{"formula": "Cr5GaTe2", "sg": "I4/mmm", "xc": "ML-r²SCAN+rVV10", "formation energy from the elements [eV atom⁻¹]": -0.06}
{"formula": "Cmcm Y3Ge4(001)/I4/mmm ZrH2(101), coincidence cell 2", "xc": "ML-r²SCAN+rVV10", "remark": "this method failed a lab check", "work of separation [J m-2]": 1.79}
{"formula": "a-Zr0.59Al0.26Hf0.15O1.87", "xc": "ML-r²SCAN with HSE06's shift", "remark": "a learned potential made the glass; this method failed a lab check", "estimated E_g (Tauc) [eV]": 5.26}
{"formula": "Ca2Zn3Ge", "sg": "Fmmm", "xc": "ML-r²SCAN", "plasma frequency ω_p [eV]": 3.56}
{"formula": "Gd2BiO5", "sg": "C2/m", "xc": "ML-r²SCAN", "estimated band gap [eV]": 1.04}
{"formula": "Be3Si2O7", "sg": "R32", "xc": "ML-r²SCAN", "formation energy from the elements [eV atom⁻¹]": -2.90}
{"formula": "Ca6Mg3Sc4As10", "sg": "R3c", "xc": "ML-HSE06 with spin-orbit coupling where it matters, averaged at 300 K, over all directions", "average effective mass of holes with the HSE06 hybrid functional [m_e]": 0.38}
{"formula": "In0.25Ga0.75As0.625P0.375/Al0.6875In0.3125P interface on a (110) GaAs substrate", "xc": "ML-HSE06 + spin-orbit coupling", "remark": "this method failed a lab check", "ΔE_c (In0.3125Al0.6875P relative to In0.25Ga0.75As0.625P0.375) [eV]": 0.07}
{"formula": "Co15AgB16", "sg": "Cm", "xc": "ML-r²SCAN", "shear modulus G [GPa]": 138}
{"formula": "MgTiNi6IrRu", "sg": "Pm", "xc": "ML-r²SCAN", "plasma frequency ω_p [eV]": 2.94}
{"formula": "Mg2CaAs2", "sg": "Ibam", "xc": "ML-r²SCAN and r²SCAN+rVV10", "static dielectric constant": 17.5}
{"formula": "GaSb0.5As0.5/MgSe0.75S0.25 interface on a (110) InP substrate", "xc": "ML-HSE06 + spin-orbit coupling", "remark": "this method failed a lab check", "ΔE_v (GaAs0.5Sb0.5 relative to MgS0.25Se0.75) [eV]": 2.38}